Machine-learning estimates, not calculations

| formula | space group | case | functional | remark | ε(+2/+1) referenced to the valence band edge [eV] |
|---|---|---|---|---|---|
| HfO2 | Pca21 | Be at a site normally held by Hf and the W-on-Hf substitution on neighbouring sites | ML-predicted HSE06 | shallow levels aren't counted | 1.06 |